# Learned estimates of DFT results for possibly hypothetical materials (not first-principles results)

ML-r²SCAN+rVV10 with HSE06 band edges run on Ba5Nb4O15(0001) (P-3m1) with a HfO2(010) (Pbca) overlayer finished: valence band lineup (HfO2 measured from Ba5Nb4O15) = 0.12 eV
ML-r²SCAN+rVV10 with HSE06 band edges run on I-42d CdGeAs2(100) on Fd-3m Si(111) finished: valence band lineup (CdGeAs2 measured from Si) = 0.21 eV
ML-r²SCAN+rVV10 with HSE06 band edges run on Pm-3m CsPbBr3(110) on Fd-3m Ge(110) finished: valence band lineup (CsPbBr3 measured from Ge) = -0.78 eV
ML-r²SCAN+rVV10 with HSE06 band edges run on ScAuSn(100) (F-43m) with a Ga2O3(100) (C2/m) overlayer finished: valence band lineup (Ga2O3 measured from ScAuSn) = -4.08 eV
ML-r²SCAN+rVV10 with HSE06 band edges run on ScAl3N4(010) (Cm) [wurtzite (11-20)] with a TiO2(101) (I4_1/amd) overlayer finished: valence band lineup (TiO2 measured from ScAl3N4) = -1.45 eV
ML-r²SCAN+rVV10 with HSE06 band edges run on BeSiN2(010) (Pna2_1) with a Mg4Nb2O9(0001) (P-3c1) overlayer finished: valence band lineup (Mg4Nb2O9 measured from BeSiN2) = -1.39 eV
ML-r²SCAN+rVV10 with HSE06 band edges run on PdO2(100) (P4_2/mnm) with a ZnS(110) (F-43m) overlayer, coincidence cell 3 finished: valence band lineup (ZnS measured from PdO2) = 0.56 eV
ML-r²SCAN+rVV10 with HSE06 band edges run on As2Te2Se(0001) (R-3m) with a ZrO2(110) (Fm-3m) overlayer finished: valence band lineup (ZrO2 measured from As2Te2Se) = -1.65 eV
ML-r²SCAN+rVV10 with HSE06 band edges run on InAs(110) (F-43m) with a ScTaO4(110) (P2/c) overlayer finished: valence band lineup (ScTaO4 measured from InAs) = -3.32 eV
ML-r²SCAN+rVV10 with HSE06 band edges run on MgO(100) (Fm-3m) with a NaI(100) (Fm-3m) overlayer finished: valence band lineup (NaI measured from MgO) = 0.38 eV
ML-r²SCAN+rVV10 with HSE06 band edges run on MoTe2(0001) (P6_3/mmc) with a La2Hf2O7(110) (Fd-3m) overlayer finished: valence band lineup (La2Hf2O7 measured from MoTe2) = -1.58 eV
ML-r²SCAN+rVV10 with HSE06 band edges run on YPtSb(110) (F-43m) with a GaN(0001)A (P6_3mc) overlayer finished: valence band lineup (GaN measured from YPtSb) = -2.15 eV
ML-r²SCAN+rVV10 with HSE06 band edges run on OsAl2(001) (I4/mmm) with a SrSe(100) (Fm-3m) overlayer finished: valence band lineup (SrSe measured from OsAl2) = -1.93 eV
ML-r²SCAN+rVV10 with HSE06 band edges run on LaBO3(101) (Pnma) with an AlF3(01-12) (R-3c) overlayer finished: valence band lineup (AlF3 measured from LaBO3) = -4.62 eV
ML-r²SCAN+rVV10 with HSE06 band edges run on GaAs(110) (F-43m) with a MgCN2(01-12) (R-3m) overlayer, coincidence cell 2 finished: valence band lineup (MgCN2 measured from GaAs) = -2.18 eV
ML-r²SCAN+rVV10 with HSE06 band edges run on SrCaGe(001) (Pnma) with a Sb2S3(100) (Pnma) overlayer finished: valence band lineup (Sb2S3 measured from SrCaGe) = -1.24 eV
ML-r²SCAN+rVV10 with HSE06 band edges run on Cu3NbS4(110) (P-43m) with a Pb2O3(100) (P2_1/c) overlayer finished: valence band lineup (Pb2O3 measured from Cu3NbS4) = -0.88 eV
ML-r²SCAN+rVV10 with HSE06 band edges run on CdTe(100) (F-43m) with a RaF2(111) (Fm-3m) overlayer finished: valence band lineup (RaF2 measured from CdTe) = -4.34 eV
ML-r²SCAN+rVV10 with HSE06 band edges run on GeO2(100) (P4_2/mnm) with a CdBr2(0001) (P6_3mc) [4H polytype] overlayer finished: valence band lineup (CdBr2 measured from GeO2) = 1.84 eV
ML-r²SCAN+rVV10 with HSE06 band edges run on CaZn2As2(0001) (P-3m1) with a BiF3(101) (Pnma) overlayer finished: valence band lineup (BiF3 measured from CaZn2As2) = -4.67 eV
ML-r²SCAN+rVV10 with HSE06 band edges run on AlNbO4(110) (C2/m) with a CaCN2(01-12) (R-3m) overlayer finished: valence band lineup (CaCN2 measured from AlNbO4) = 1.78 eV
ML-r²SCAN+rVV10 with HSE06 band edges run on BaSnF6(10-10) (R-3) with a HfO2(001) (P4_2/nmc) overlayer finished: valence band lineup (HfO2 measured from BaSnF6) = 2.97 eV
ML-r²SCAN+rVV10 with HSE06 band edges run on MoS2(0001) (R3m) with a SrZn2P2(0001) (P-3m1) overlayer finished: valence band lineup (SrZn2P2 measured from MoS2) = 0.78 eV
ML-r²SCAN+rVV10 with HSE06 band edges run on F-43m ZnS(110) on P63mc BeO(11-20) finished: valence band lineup (ZnS measured from BeO) = 2.35 eV